Predictions of a model fitted to DFT (not calculations):

compound & space group & theory & estimated excess of the optical onset over the energy gap [eV] \\
\hline
AlBiCo2O6 & R3, No. 146 & ML-r²SCAN+U shifted to the HSE06 gap & 0.195 \\
Ra5N3H & P63/mcm & ML-r²SCAN+rVV10 shifted to the HSE06 gap & 0.410 \\
ZrAg2BaF8 & Pmmm, No. 47 & ML-r²SCAN shifted to the HSE06 gap & 1.011 \\
FeLa2Te4 & C2/m, No. 12 & ML-r²SCAN+rVV10 shifted to the HSE06 gap & 0.231 \\
CoCu2Zn2Cl6 & C2/m, No. 12 & ML-r²SCAN+U+rVV10 shifted to the HSE06 gap & 0.144 \\
SiAs2O7 & P63/m, No. 176 & ML-r²SCAN shifted to the HSE06 gap & 0.489 \\
Li2HgHF6 & C2/m, No. 12 & ML-r²SCAN shifted to the HSE06 gap & 0.100 \\
Ag2CaSe2O6 & C2/m, No. 12 & ML-r²SCAN shifted to the HSE06 gap & 0.556 \\